Approximate values from a learned model for known or invented materials (not simulated directly):

* FeH4AsCl4 (I41/a): ML-r²SCAN+rVV10 effective mass of holes 5.0 m_0
* (101) monoclinic WCrPa₂Y₂O₁₂ surface (No. 12), from the bulk band edges: ML-HSE06 hybrid DFT E_vac − E_VBM 5.08 eV
* BaMg6Zn3 (P21/m), (001) surface: ML-r2SCAN meta-GGA γ_surf 0.68 J/m2
* amorphous Te23Ge16Se61: ML-r²SCAN+rVV10 (remark: a learned potential made the glass) E_form -0.06 eV/atom